{"compound": "film of CoGe2(110) [Cmce] on SnS2(0001) [P-3m1]", "method": "ML-r2SCAN+rVV10", "remark": "this method failed a lab check", "ideal work of separation (W_sep) [J/m²]": 1.1}
{"compound": "P4/nmm SnO(001) on F-43m CdTe(110)", "method": "ML-r2SCAN+rVV10", "remark": "this method failed a lab check", "ideal work of separation (W_sep) [J/m²]": 0.2}
{"compound": "film of TiS3(001) [P2_1/m] on CuAl2(110) [I4/mcm]", "method": "ML-r2SCAN+rVV10", "remark": "this method failed a lab check", "ideal work of separation (W_sep) [J/m²]": 1.3}
{"compound": "film of GaSb(111)A [F-43m] on Cr(100) [Im-3m]", "method": "ML-r2SCAN+rVV10", "remark": "this method failed a lab check", "ideal work of separation (W_sep) [J/m²]": 2.1}
{"compound": "film of BaZrO3(110) [Pm-3m] on BaCu2O2(001) [I4_1/amd], fit 2", "method": "ML-r2SCAN+rVV10", "remark": "this method failed a lab check", "ideal work of separation (W_sep) [J/m²]": 1.2}
{"compound": "film of Ga2AsP(001) [P-4m2] [zincblende (100)] on NaBr(100) [Fm-3m]", "method": "ML-r2SCAN+rVV10", "remark": "this method failed a lab check", "ideal work of separation (W_sep) [J/m²]": 0.4}
{"compound": "film of CoS2(100) [Pa-3] on GeAsSe(001) [Pnna]", "method": "ML-r2SCAN+rVV10", "remark": "this method failed a lab check", "ideal work of separation (W_sep) [J/m²]": 0.4}
{"compound": "film of La2Zr2O7(110) [Fd-3m] on BaHfN2(001) [P4/nmm]", "method": "ML-r2SCAN+rVV10", "remark": "this method failed a lab check", "ideal work of separation (W_sep) [J/m²]": 0.9}
{"compound": "film of Nb2B3(010) [Cmcm] on CoCr2O4(111) [Fd-3m]", "method": "ML-r2SCAN+rVV10", "remark": "this method failed a lab check", "ideal work of separation (W_sep) [J/m²]": 3.0}
{"compound": "film of VP(10-10) [P6_3/mmc] on ZrS2(0001) [P-3m1]", "method": "ML-r2SCAN+rVV10", "remark": "this method failed a lab check", "ideal work of separation (W_sep) [J/m²]": 0.4}
{"compound": "Pnma GeS(100) on Cmcm CaSO4(010)", "method": "ML-r2SCAN+rVV10", "remark": "this method failed a lab check", "ideal work of separation (W_sep) [J/m²]": 0.3}
{"compound": "film of BN(0001) [P6_3/mmc] on BaMg2P2(0001) [P-3m1]", "method": "ML-r2SCAN+rVV10", "remark": "this method failed a lab check", "ideal work of separation (W_sep) [J/m²]": 0.4}